a-Ge5Se92S3 by ML-r2SCAN+rVV10 (remark: a learned potential made the glass) => density ρ 4.12 g/cm³
amorphous 81.7HfO2–18.3In2O3 (mol%) by ML-r2SCAN (remark: a learned potential made the glass) => static dielectric constant 18.3
HfNb2N3 (01-12) surface (R-3m) by ML-r2SCAN => surface energy σ 2.02 J m⁻²
Cd3Zn5Br16 (P21/m) by ML-r2SCAN+rVV10 => effective mass of electrons 0.35 mₑ
Zr2Ni2In (P4/mbm) by ML-r2SCAN => plasma frequency 3.60 eV
a-La58H42 (1.839 g/cc) by ML-r2SCAN+rVV10 (remark: a learned potential made the glass) => elastic modulus (E) 36.6 GPa
Ca3Al3Zn2Pd12 (R-3m) by ML-r2SCAN => shear modulus G 44.2 GPa
TiZn2/InAlAs2(001) stack by ML-r2SCAN => areal energy density of the interface 0.48 J m⁻²
solid solution of vanadium in cobalt at a temperature of 850 K by ML-r2SCAN => GB segregation free energy -0.18 eV
Y0.5La0.5ScO3/Na0.5K0.5TaO3 interface, coherently strained to (001)-oriented PrScO3 by an ML model of a dielectric-dependent hybrid + SOC (remark: this method failed a lab check) => barrier height for electrons going from La0.5Y0.5ScO3 to K0.5Na0.5TaO3 -2.45 eV
1L ZrSe2 contacted by VSe2 by ML-r2SCAN+rVV10 => ideal work of separation (unrelaxed) 0.27 J m⁻²
Pd2AlTe (P4/nmm), Pd/Al site exchange, charge: 0 by ML-r2SCAN => energy cost of swapping two nearby atoms 1.88 eV
amorphous Nb68Ni32 oxide by ML-r2SCAN with HSE06's shift (remark: a learned potential made the glass; this method failed a lab check) => estimated Tauc gap energy ET 4.09 eV
InP/Ga0.5625In0.4375P interface, coherently strained to (001)-oriented InP by ML-HSE06 + SOC (remark: this method failed a lab check) => barrier height for electrons going from InP to In0.4375Ga0.5625P 0.19 eV
polar orthorhombic hafnia-structured HfO2(100) with an Al3Sc(111) overlayer by ML-r2SCAN+rVV10 (remark: this method failed a lab check) => reversible work per unit area to separate the interface into two free surfaces 1.43 J m⁻²
Mg13Se7S6 (R-3) by ML-r2SCAN => compression modulus 71 GPa
Fr2RbSb (F-43m) by an ML model of an optimally tuned hybrid with spin-orbit coupling => estimated electronic band gap 1.13 eV
amorphous 34.4Al2O3–29.5La2O3–36.1MgO (mol%) by ML-r2SCAN+rVV10 (remark: a learned potential made the glass) => density ρ 4.56 g/cm³
Sr3Y2O6 (I4/mmm), carriers: electrons by ML-HSE06 with spin-orbit coupling where it matters, over all directions => effective mass of electrons 0.62 mₑ
Sc5Si3/CdZnTe2(001) stack by ML-r2SCAN with HSE06 band edges (remark: this method failed a lab check) => φBn 0.51 eV
GeSbSe (Pnna), Sb/Ge site exchange, charge: 0 by ML-r2SCAN+rVV10 => energy cost of swapping two nearby atoms 1.22 eV
α-cristobalite-structured SiO2(001) with an Ag(001) overlayer by ML-r2SCAN+rVV10 with HSE06 band edges => φBn 3.43 eV
MnZrO4 (P2/c) by ML-r2SCAN => shear modulus G 93 GPa
hexagonal Er(0001) on trigonal Ge3N4(10-10) by ML-r2SCAN+rVV10 with HSE06 band edges (remark: this method failed a lab check; 4f levels left out) => φBn 1.03 eV